# Properties predicted by machine learning for possibly hypothetical materials (not simulated directly)

Crystal; Symmetry; Functional; Remark; κ_L,min [W m⁻¹ K⁻¹]
Na₃TeO₄Cl; Pbam, no. 55; ML-DFT (r2SCAN); -; 0.82
BaScInO₄; P2₁/c, no. 14; ML-DFT (r2SCAN); -; 1.1
PbSeS; Pmm2, no. 25; ML-r2SCAN+rVV10; -; 0.35
Sr₂CuAlO₅; Ima2, no. 46; ML-DFT (r2SCAN); -; 1.4
LuZr₇Ga₃PdO₂₂; P1, no. 1; ML-DFT (r2SCAN); -; 1.6
YMo₄Cu₈; I4/mmm, no. 139; ML-DFT (r2SCAN); probably metallic, and in good metals electrons carry most of the heat; 1.0
Ca2Ni3CuY4; P-4m2; ML-DFT (r2SCAN); probably metallic, and in good metals electrons carry most of the heat; 0.54
Li₃C₁₂Te; P-3m1, no. 164; ML-DFT (r2SCAN); probably metallic, and in good metals electrons carry most of the heat; 2.2
Ca₂Y₂Sn₂O; I4/mmm, no. 139; ML-DFT (r2SCAN); probably metallic, and in good metals electrons carry most of the heat; 0.69
Sc3FeGaS7; P63; ML-DFT (r2SCAN); -; 1.0
Hf₂Ta₂In₅Pt₆; C2/m, no. 12; ML-DFT (r2SCAN); probably metallic, and in good metals electrons carry most of the heat; 0.58
In₄Cu; I4/m, no. 87; ML-DFT (r2SCAN); probably metallic, and in good metals electrons carry most of the heat; 0.35
BaMnBiF; P4/nmm; ML-r2SCAN+rVV10; -; 0.47
Ni₄Al₅; Cmmm, no. 65; ML-DFT (r2SCAN); probably metallic, and in good metals electrons carry most of the heat; 1.5
Zr₄Cu₅Ni₆Rh₃; P6₃/mmc, no. 194; ML-DFT (r2SCAN); probably metallic, and in good metals electrons carry most of the heat; 1.1
ScHf3Ag2; P-62m; ML-DFT (r2SCAN); probably metallic, and in good metals electrons carry most of the heat; 0.59